Estimated by a model fitted to DFT

Task: estimate the ML-estimated HSE result for a rhenium–zirconium defect pair (Re_Si–Zr_Si) in α-quartz SiO₂ (remark: shallow levels aren't counted).
Answer: (+/0) donor level above the valence band 4.22 eV

Q: What does ML-predicted HSE give for W on Zr's site next to interstitial Ni in monoclinic ZrO2 [P21/c]?
A: The binding energy of the complex for neutral pair from neutral constituents (isolated defects minus complex) is 0.46 eV.

Task: estimate the surrogate HSE result for a magnesium–silicon defect pair (Mg_Al–Si_O) in alpha-Al₂O₃ (remark: shallow levels aren't counted).
Answer: (2-/3-) triple acceptor level below the conduction band 2.66 eV

Task: estimate the ML-HSE result for a carbon–lanthanum defect pair (C_O–La_Ga) in beta-Ga₂O₃ [C2/m, monoclinic].
Answer: binding energy of the complex for C_O[4+] + La_Ga[0] -> (C_O–La_Ga)[4+] (isolated defects minus complex) -0.07 eV

Q: What does surrogate r²SCAN give for zirconium hopping between interstitial positions in 4H-SiC (2+ charge state)?
A: The migration barrier is 2.22 eV.

Task: estimate the surrogate HSE result for a carbon–fluorine defect pair (C_Ti–Fᵢ) in tetragonal SrTiO₃ [I4/mcm, tetragonal].
Answer: binding energy of the complex for C_Ti[0] + Fᵢ[-] -> (C_Ti–Fᵢ)[-] (isolated defects minus complex) 0.53 eV

Task: estimate the ML-predicted HSE result for a magnesium–zirconium defect pair (Mg_Ga–Zr_Ga) in hexagonal GaN.
Answer: binding energy of the complex for neutral pair from neutral constituents (isolated defects minus complex) 3.6 eV

Q: What does ML-r²SCAN give for Hf migration by the vacancy mechanism in GaP [F-43m] (zinc-blende, on Ga's site, paired with a vacancy of Ga, charge -2)?
A: The migration barrier is 2.09 eV.